A fitted model's guesses for real and hypothetical materials (not first-principles results):

compound, functional, remark, estimated E_g (Tauc) [eV]
amorphous Ca35As24Te41, ML-r2SCAN with HSE06's shift, a learned potential made the glass; this method failed a lab check, 1.6
a-As22Ga15Te63, ML-r2SCAN with HSE06's shift, a learned potential made the glass; this method failed a lab check, 0.7
amorphous Fe30Sr29P25Ba16 oxynitride with 50% N, ML-r2SCAN with HSE06's shift, a learned potential made the glass; this method failed a lab check, 3.2
a-Al0.77Ta0.23O1.73, ML-r2SCAN with HSE06's shift, a learned potential made the glass; this method failed a lab check, 5.1
"a-Ta2O5-ZrO2-Lu2O3-Sc2O3 (30.6 mol% Ta2O5, 16.1 mol% Lu2O3 and 14.5 mol% Sc2O3, balance ZrO2)", ML-r2SCAN with HSE06's shift, a learned potential made the glass; this method failed a lab check, 4.9
a-Ga44Sb18Te38, ML-r2SCAN with HSE06's shift, a learned potential made the glass; this method failed a lab check, 0.7
"a-HfO2-SiO2-Al2O3 (20.4 mol% SiO2 and 7.5 mol% Al2O3, balance HfO2)", ML-r2SCAN with HSE06's shift, a learned potential made the glass; this method failed a lab check, 5.7
"a-Al2O3-GeO2 (48.5 mol% GeO2, balance Al2O3)", ML-r2SCAN with HSE06's shift, a learned potential made the glass; this method failed a lab check, 4.7
a-Ga23Ge22Te55, ML-r2SCAN with HSE06's shift, a learned potential made the glass; this method failed a lab check, 0.7
amorphous Sb20Ge28Te27Se25, ML-r2SCAN with HSE06's shift, a learned potential made the glass; this method failed a lab check, 0.6
"a-Al2O3-HfO2-Ga2O3-Nb2O5 (26.1 mol% HfO2, 8.7 mol% Ga2O3 and 5.2 mol% Nb2O5, balance Al2O3)", ML-r2SCAN with HSE06's shift, a learned potential made the glass; this method failed a lab check, 4.7
a-Si0.84B0.1Al0.06O1.92, ML-r2SCAN with HSE06's shift, a learned potential made the glass; this method failed a lab check, 7.8
"a-HfO2-TiO2-La2O3 (40.4 mol% TiO2 and 12.4 mol% La2O3, balance HfO2)", ML-r2SCAN with HSE06's shift, a learned potential made the glass; this method failed a lab check, 4.4
amorphous Pb20Ge14Te66, ML-r2SCAN with HSE06's shift, a learned potential made the glass; this method failed a lab check, 0.6
a-As16Ge46Te38, ML-r2SCAN with HSE06's shift, a learned potential made the glass; this method failed a lab check, 0.4
"a-Ta2O5-HfO2-TiO2-ZrO2 (32.5 mol% Ta2O5, 22.5 mol% TiO2 and 9.3 mol% ZrO2, balance HfO2)", ML-r2SCAN with HSE06's shift, a learned potential made the glass; this method failed a lab check, 4.5
"a-Ta2O5-Al2O3-SrO (30.4 mol% Al2O3 and 26.1 mol% SrO, balance Ta2O5)", ML-r2SCAN with HSE06's shift, a learned potential made the glass; this method failed a lab check, 5.0
amorphous Ni81B13Ge6 oxide, ML-r2SCAN with HSE06's shift, a learned potential made the glass; this method failed a lab check, 4.1
amorphous La47Mg33Y20 oxynitride with 50% N, ML-r2SCAN with HSE06's shift, a learned potential made the glass; this method failed a lab check, 2.7
a-Ge39Mg6Se55, ML-r2SCAN with HSE06's shift, a learned potential made the glass; this method failed a lab check, 1.3
a-S15Si48Te37, ML-r2SCAN with HSE06's shift, a learned potential made the glass; this method failed a lab check, 1.3
a-Si0.5Zr0.27B0.23OxNy (N/(N+O) = 0.3), ML-r2SCAN with HSE06's shift, a learned potential made the glass; this method failed a lab check, 4.1
a-Al0.59In0.41OxNy (N/(N+O) = 0.2), ML-r2SCAN with HSE06's shift, a learned potential made the glass; this method failed a lab check, 2.9
amorphous Hf40Ti34Al26 oxide, ML-r2SCAN with HSE06's shift, a learned potential made the glass; this method failed a lab check, 4.3
a-Ge39Se36Sn16Te9, ML-r2SCAN with HSE06's shift, a learned potential made the glass; this method failed a lab check, 0.6
amorphous Fe75Nb25 oxide, ML-r2SCAN with HSE06's shift, a learned potential made the glass; this method failed a lab check, 3.9
a-Sc0.85Mg0.15OxNy (N/(N+O) = 0.25), ML-r2SCAN with HSE06's shift, a learned potential made the glass; this method failed a lab check, 3.7
"a-Al2O3-WO3-HfO2-Ta2O5 (31 mol% HfO2, 25.2 mol% Al2O3 and 3.9 mol% Ta2O5, balance WO3)", ML-r2SCAN with HSE06's shift, a learned potential made the glass; this method failed a lab check, 4.3
amorphous Si87In7Co6 oxynitride with 44% N, ML-r2SCAN with HSE06's shift, a learned potential made the glass; this method failed a lab check, 4.1
"a-La2O3-HfO2-SiO2-B2O3 (32 mol% SiO2, 24.7 mol% La2O3 and 8.7 mol% B2O3, balance HfO2)", ML-r2SCAN with HSE06's shift, a learned potential made the glass; this method failed a lab check, 5.9
amorphous In65Ti35 oxide, ML-r2SCAN with HSE06's shift, a learned potential made the glass; this method failed a lab check, 3.4
a-Si0.63B0.37OxNy (N/(N+O) = 0.5), ML-r2SCAN with HSE06's shift, a learned potential made the glass; this method failed a lab check, 5.0